Surrogate-model predictions

P4/nmm LiOH(001) on R-3c Ga2O3(0001)
functional: ML-estimated r2SCAN+rVV10
work of separation W$_{sep}$: 0.8 J m-2

cubic YB$_{12}$ (110)/orthorhombic NaAlF$_{4}$ (010)
functional: ML-estimated r2SCAN+rVV10
remark: this method failed a lab check: work of separation
work of separation W$_{sep}$: 0.72 J m-2

B-terminated Mo$_{2}$B (001)/Nb (110) interface
functional: ML-estimated r2SCAN+rVV10
remark: this method has passed no lab check, and failed one on pairs that react
work of separation W$_{sep}$: 5.15 J m-2

orthorhombic BaAg$_{2}$ (121)/D0a TaNi$_{3}$ (010)
functional: ML-estimated r2SCAN+rVV10
work of separation W$_{sep}$: 2.63 J m-2

orthorhombic YF$_{3}$ (010)/pyrochlore La$_{2}$Zr$_{2}$O$_{7}$ (110)
functional: ML-estimated r2SCAN+rVV10
work of separation W$_{sep}$: 0.75 J m-2

pyrite-type PdSb$_{2}$ (100)/tetragonal V$_{5}$Si$_{3}$ (100)
functional: ML-estimated r2SCAN+rVV10
work of separation W$_{sep}$: 2.84 J m-2

Pmn21 WTe2(001) on Pnma PdGe(111)
functional: ML-estimated r2SCAN+rVV10
work of separation W$_{sep}$: 1.13 J m-2

cubic LuPd (100)/hexagonal PbI$_{2}$ (0001) [4H polytype]
functional: ML-estimated r2SCAN+rVV10
remark: this method failed a lab check: work of separation
work of separation W$_{sep}$: 1.13 J m-2

cubic YPt$_{3}$ (110)/orthorhombic Ba$_{3}$P$_{4}$ (010)
functional: ML-estimated r2SCAN+rVV10
remark: this method failed a lab check: work of separation
work of separation W$_{sep}$: 2.78 J m-2

P4132 Nb3Al2C(110) on R-3m SrZrN2(10-14)
functional: ML-estimated r2SCAN+rVV10
remark: this method failed a lab check: work of separation
work of separation W$_{sep}$: 1.79 J m-2

B-terminated TiB$_{2}$ (0001)/Ce (111) interface
functional: ML-estimated r2SCAN+rVV10
remark: this method has passed no lab check, and failed one on pairs that react
work of separation W$_{sep}$: 4.98 J m-2

D022 NbGa$_{3}$ (001)/cubic TiRu (100)
functional: ML-estimated r2SCAN+rVV10
work of separation W$_{sep}$: 4.04 J m-2